crystal & space group & system & theory & lattice thermal conductivity [W/(m K)] \\
\hline
Ni₂SnTe₂PtO₁₂ & #13 & at 300 kelvin & ML-r²SCAN & 11.8 \\
Y₂Zr₂₄O₅₁ & #25 & at 300 kelvin & ML-r²SCAN & 2.95 \\
Cs₃Si₂Te₄ & #62 & at 300 kelvin & ML-r2SCAN+rVV10 & 0.37 \\
TaTe₂Cl₆ & #2 & at 300 kelvin & ML-r2SCAN+rVV10 & 0.73 \\
RaCaCr3FeS8 & R-3m & at 300 K & ML-r²SCAN & 2.29 \\
TaSF3 & Aem2 & at 300 K & ML-r2SCAN+rVV10 & 2.56 \\
Y₇TaO₁₃ & #25 & at 300 kelvin & ML-r²SCAN & 2.81 \\
PrPtS₂ & #14 & at 300 kelvin & ML-r²SCAN & 2.01 \\
NaAgAu₂Ti₂O₆ & #12 & at 300 kelvin & ML-r²SCAN & 6.0 \\
Sr₃SbGaO₃ & #194 & at 300 kelvin & ML-r²SCAN & 3.8 \\
Ba₂HfTeSe₃ & #227 & at 300 kelvin & ML-r²SCAN & 0.82 \\
MgSO4 & C2/m & at 300 K & ML-r²SCAN & 5.2 \\
CrMnO₃ & #14 & at 300 kelvin & ML-r2SCAN+U & 12.2 \\
Y₂ScInS₆ & #146 & at 300 kelvin & ML-r²SCAN & 2.59 \\
CsPrMgTe3 & P2/m & at 300 K & ML-r2SCAN+rVV10 & 0.83 \\
BaSnTe₂ & #14 & at 300 kelvin & ML-r2SCAN+rVV10 & 0.88 \\